Calculated results with some random noise added

4H-SiC, Sc incorporated on the Si sublattice
functional: approximate HSE06
E(0/-1) - E_VBM: 0.27 eV

alpha-quartz GeO2 in #152, Al incorporated on the Ge sublattice next to N incorporated on the O sublattice
functional: approximate HSE06
remark: Al_Ge–N_O(+2) has rearranged away from the named sites; the host may rearrange around Al_Ge–N_O(+2)
E(+2/+1) - E_VBM: 1.49 eV

wurtzite GaN in #186, Mn incorporated on the Ga sublattice next to an interstitial H atom
functional: approximate HSE06
remark: at or just beyond a band edge in HSE06
E(0/-1) - E_VBM: 3.03 eV

InGaZnO4 in #10, N incorporated on the O sublattice next to a missing In atom, ordered arrangement of the alloy atoms
functional: approximate HSE06
remark: N_O–v_In(+2) may not be converged
E(+2/+1) - E_VBM: 2.68 eV

θ-Al2O3, missing Al atom next to an interstitial H atom
functional: approximate HSE06
E(-1/-2) - E_VBM: 1.67 eV

wurtzite AlN in #186, Zn incorporated on the Al sublattice next to a missing N atom
functional: approximate HSE06
remark: at or just beyond a band edge in HSE06
E(-2/-3) - E_VBM: 6 eV

monoclinic Ga2O3, S incorporated on the O sublattice
functional: approximate HSE06
E(+2/0) - E_VBM: 1.54 eV